ML-LDA gives Rh7V6Sb7 in Pm-3m, no. 221 an energy of the lowest non-ferromagnetic order relative to the ferromagnetic state of 6 meV per magnetic atom.
ML-r2SCAN predicts that Ru2FeO5 in P4/m has an energy of the lowest non-ferromagnetic order relative to the ferromagnetic state of -93 meV per magnetic atom.
ML-r2SCAN+U gives OsV4La7O21 in P3c1, no. 158 an energy of the lowest non-ferromagnetic order relative to the ferromagnetic state of -2 meV per magnetic atom.
ML-r2SCAN gives Fe6Ga2BSb9 in P-3m1, no. 164 an energy of the lowest non-ferromagnetic order relative to the ferromagnetic state of -42 meV per magnetic atom.
ML-r2SCAN predicts that FeMn5As6N12 in Cm, no. 8 has an energy of the lowest non-ferromagnetic order relative to the ferromagnetic state of -183 meV per magnetic atom.
ML-r2SCAN predicts that BiFeCo2 in I4/mmm, no. 139 has an energy of the lowest non-ferromagnetic order relative to the ferromagnetic state of 22 meV per magnetic atom.
ML-r2SCAN predicts that CoGe3C2N6O2 in C2/m, no. 12 has an energy of the lowest non-ferromagnetic order relative to the ferromagnetic state of -3 meV per magnetic atom.
ML-r2SCAN+U gives V2SnSrO8 in C2/c, no. 15 an energy of the lowest non-ferromagnetic order relative to the ferromagnetic state of -1 meV per magnetic atom.